A fitted model's guesses:

We ran ML-r2SCAN+rVV10 on amorphous Se oxynitride with 64% N (remark: a learned potential made the glass) and found that its mass density ρm is 3.79 g/cc. When amorphous Zr73Mo27 oxynitride with 38% N is calculated with ML-r2SCAN+rVV10 (remark: a learned potential made the glass), the mass density ρm is 5.71 g/cc. When amorphous magnesium silicon oxynitride (Si/(Mg+Si) = 0.28, N/(N+O) = 0.05) is calculated with ML-r2SCAN+rVV10 (remark: a learned potential made the glass), the mass density ρm is 2.91 g/cc. We ran ML-r2SCAN+rVV10 on amorphous Ge0.55Bi0.36Nb0.09O1.865 (remark: a learned potential made the glass) and found that its mass density ρm is 5.91 g/cc. We ran ML-r2SCAN+rVV10 on amorphous Zn0.45Mg0.24Ca0.23Ga0.08O1.04 (remark: a learned potential made the glass) and found that its mass density ρm is 4.23 g/cc. We ran ML-r2SCAN+rVV10 on amorphous Ge0.56Hf0.28Bi0.08Ti0.08O1.96 (remark: a learned potential made the glass) and found that its mass density ρm is 5.78 g/cc. We ran ML-r²SCAN on amorphous Nb0.42Co0.31Al0.05B0.22 (remark: a learned potential made the glass) and found that its mass density ρm is 7.86 g/cc. When amorphous zirconium strontium oxynitride (Sr/(Zr+Sr) = 0.44, N/(N+O) = 0.5) is calculated with ML-r2SCAN+rVV10 (remark: a learned potential made the glass), the mass density ρm is 4.86 g/cc.